Estimates, from a fitted model

For each compound: ML-estimated volume per atom [Å^3]; ML-estimated highest zone-centre phonon frequency [cm^-1]; ML-estimated coefficient of thermal conductivity [W/(m K)]; ML-estimated linear thermal expansion coefficient [×10⁻⁶ K⁻¹]
HgB₅H₆S₂Br₂N₂ 14.8, 2971, 1.42, 23.8
H2Cd2S3O12 11.9, 2269, 1.67, 14.0
Si2Ge3As6O25 12.9, 1046, 5.9, 6.7
Cd₃Se₂ICl [C2/m] 29, 250, 0.66, 18.4
C₈H₅CuS₅ 14.1, 3411, 3.16, 21.3
K3AgCe4Se4N4 23, 509, 2.48, 13.6
H12OsN5Ag3C 10.1, 2866, 0.89, 24.2
Li₃EuB₂O₆ 10.1, 1251, 4.73, 12.1
KPH₂SeO₇ 12.8, 2151, 1.29, 29.5
KWSeClO5 17.4, 961, 1.43, 25.6
BaLa₂Al₂Zn₂Se₉ 26, 367, 0.72, 13.8
O₂Se₂SCl [Pbca] 22, 927, 1.50, 30.5
KMgSO₄F [Pna2₁] 13.3, 1193, 1.93, 19.8
Sr₂₈O₁₁ 38, 255, 6.5, 28.5
O2GaPbN [P21/m] 15.3, 1022, 2.92, 11.1
Ca6InN5 17.6, 617, 3.05, 13.4
NaAuW₂O₈ 12.9, 924, 2.27, 14.5
rubidium bismuth molybdate (RbBiMo₂O₈) 16.1, 942, 1.24, 18.6
AlHS₂O₈ 11.2, 2067, 2.96, 18.6
Na₃TaSe₄O₁₆ 14.1, 967, 1.87, 24.9
H₅AuC₅NCl₀.₅Br₀.₅O [P-1] 12.5, 3440, 1.48, 27.2
Cs₄H₁₀ORu₂ 18.1, 1933, 0.97, 28.7
Tb₂W₂O₉ [P2₁/c] 12.7, 903, 2.68, 7.7
Cd₃AsI₃ 35, 192, 0.64, 17.5
K₂Cu(WO₄)₂ 15.1, 981, 2.21, 15.6
Te₃AgH₂N₃O₂ 17.7, 2163, 1.03, 22.8
Ag₃TeH₆Se₂O₃F₃ 13.9, 1982, 0.473, 22.7
K4V6W3O24 [R-3c] 15.0, 1048, 1.68, 15.1
NiIr2 [Fd-3m] 13.3, 236, 58, 7.9
Ge₂N₂PbO₂ 14.5, 922, 3.62, 6.6
RbLiMn2Si4O12 12.2, 1130, 2.74, 9.3
K₃CrSe₄ [P2₁2₁2₁] 31, 354, 0.86, 31.3